monoclinic Ca2ZnSn2 [C2/m] by ML-DFT (r2SCAN) => volume 26.3 Å³ per atom
Si2Co2O5 [Pbam] by ML-r2SCAN+rVV10 => density 4.20 g/cm³
HgC4N2H4Cl2 [C2/m] by ML-r2SCAN with spin–orbit coupling => conduction spin splitting 0.0 meV
monoclinic Zn2RuP4 [P21/c] by ML-DFT (r2SCAN) => predicted gap slope with log volume -0.21 eV
trigonal Cs4Ga14Te9Se8 [P3m1], at 300 K by ML-DFT (r2SCAN) => lattice thermal conductivity in 100 nm grains 0.87 W/(m K)
cubic AuZr3C4 [Pm-3m] by ML-DFT (r2SCAN) => hydrostatic bulk modulus 230 GPa
orthorhombic RbTl2NbO4 [Pmn21] by ML-r2SCAN+rVV10 => volume 21.9 Å³ per atom
tetragonal GaScMo2Te8 [I-4] by ML-r2SCAN+U shifted to the HSE06 gap => refractive index at 589 nm 4.24